Machine-learning estimates, not calculations

monoclinic HfO2 in P21/c, C on Hf's site next to F on O's site by ML-DFT-HSE06 -> pairing energy for (C_Hf-F_O)^-3 from C_Hf^-4 + F_O^+1 (positive = bound) 1.76 eV